Approximate values from a learned model for materials that may not exist (not simulated directly)

SiGe (81.25% Ge)/GaAsSb (31.25% Sb) heterostructure on a (001) In0.5Ga0.5As substrate; ML-HSE06+SOC (remark: this method failed a lab check); valence band lineup (Si0.1875Ge0.8125 measured from GaAs0.6875Sb0.3125) 0.3 eV
tetragonal zinc indium gallium silicide ZnIn45Ga2Si12 (P4/mmm); ML-DFT-r2SCAN; predicted band-gap energy 0.0 eV
barium in gold at 600 K; ML-DFT-r2SCAN; grain boundary segregation free energy -1.6 eV
Pt4RhNi3 (I4/mmm); ML-DFT-r2SCAN; ωp 5.6 eV
tetragonal Ba-Au-Cu-Mg compound BaAuCuMg2 (P4/nmm), (Au_Cu + Cu_Au) defect complex, charge: 0; ML-DFT-r2SCAN; antisite pair formation energy (nearby sites) 0.0 eV
glassy 68.4HfO2–26.3ZnO–5.3Al2O3 (mol%); ML-r²SCAN+rVV10 (remark: a learned potential made the glass); density (d) 8.3 g/cm^3
monoclinic ordered Sn0.5Ge0.5Se (Pm), (110) facet; ML-DFT-r2SCAN; surface energy γ 0.2 J/m^2
monoclinic Co1 O7 P2 Zn1 (C2), neutral Co vacancy, Co-rich regime; ML-DFT-r2SCAN; E_f 4.5 eV